Surrogate-model predictions

a bcc W(111)/FePd(101) junction was studied in ML-estimated r²SCAN+rVV10, where its separation work equals 4.03 J/m^2.

a TaAs(001)/trigonal GeO2(10-11) junction was studied in ML-estimated r²SCAN+rVV10 (remark: this method failed a lab check: work of separation), where its separation work equals 3.46 J/m^2.

a Nb3Si(100)/Tl(10-10) junction was studied in ML-estimated r²SCAN+rVV10, where its separation work equals 1.87 J/m^2.

Within ML-estimated r²SCAN+rVV10, a Ni3Se2(10-11)/HfRu(100) junction is found to have a separation work of 3.23 J/m^2.

a PtSi(100)/RbDyO2(10-14) junction was studied in ML-estimated r²SCAN+rVV10 (remark: this method failed a lab check: work of separation), where its separation work equals 1.65 J/m^2.

a ZrSi2(021)/MgAu(110) junction was studied in ML-estimated r²SCAN+rVV10, where its separation work equals 1.9 J/m^2.

Pm-3m YAg(111) on P4/mbm Hf3Ge2(100) was studied in ML-estimated r²SCAN+rVV10, where its separation work equals 2.65 J/m^2.

Within ML-estimated r²SCAN+rVV10, P-62m TaN(10-11) on Pnma Ir2Si(010) is found to have a separation work of 3.65 J/m^2.

Within ML-estimated r²SCAN+rVV10, a ZrTe(10-11)/Mo5Si3(100) junction is found to have a separation work of 3.05 J/m^2.

a PtS(101)/NaTmS2(10-14) junction was studied in ML-estimated r²SCAN+rVV10, where its separation work equals 0.84 J/m^2.

Within ML-estimated r²SCAN+rVV10, P-3m1 BaMg2Sb2(0001) on P4/nmm AgLaOS(102) is found to have a separation work of 1.04 J/m^2.

a Bi2In4S9(001)/Bi2Al4O9(010) junction was studied in ML-estimated r²SCAN+rVV10, where its separation work equals 0.38 J/m^2.

Fm-3m Th(111) on P6/mmm SrPd5(11-21) was studied in ML-estimated r²SCAN+rVV10, where its separation work equals 3.69 J/m^2.

a Ta4N5(001)/BAs(100) junction was studied in ML-estimated r²SCAN+rVV10 (remark: this method failed a lab check: work of separation), where its separation work equals 2.47 J/m^2.

Pnma TaVO5(100) on Cmcm BaPdS2(010) was studied in ML-estimated r²SCAN+rVV10, where its separation work equals 0.55 J/m^2.

a Nb3Au(100)/ZnIn2Se4(100) junction was studied in ML-estimated r²SCAN+rVV10 (remark: this method failed a lab check: work of separation), where its separation work equals 2.3 J/m^2.

a NdZn(110)/TiB(001) junction was studied in ML-estimated r²SCAN+rVV10, where its separation work equals 3.16 J/m^2.

a Sr(0001)/BaAgSb(0001) junction was studied in ML-estimated r²SCAN+rVV10 (remark: this method failed a lab check: work of separation), where its separation work equals 0.8 J/m^2.

Within ML-estimated r²SCAN+rVV10, I-4 Ni3P(100) on R-3m B6P(10-11) (remark: this method failed a lab check: work of separation) is found to have a separation work of 3.5 J/m^2.

Within ML-estimated r²SCAN+rVV10, a Nb6C5(110)/hexagonal C(0001) junction is found to have a separation work of 1.02 J/m^2.

V-terminated VB2(0001) covered by Pd(001) was studied in ML-estimated r²SCAN+rVV10 (remark: this method has passed no lab check, and failed one on pairs that react), where its ideal work of separation (W_sep) equals 5.62 J/m^2.

a TaC(100)/CsCuO(110) junction was studied in ML-estimated r²SCAN+rVV10 (remark: this method failed a lab check: work of separation), where its separation work equals 0.47 J/m^2.

Within ML-estimated r²SCAN+rVV10, an Os(10-10)/Ni2In3(10-10) junction is found to have a separation work of 4.42 J/m^2.

a CuAl(11-2)/Nb5Se4(100) junction was studied in ML-estimated r²SCAN+rVV10, where its separation work equals 1 J/m^2.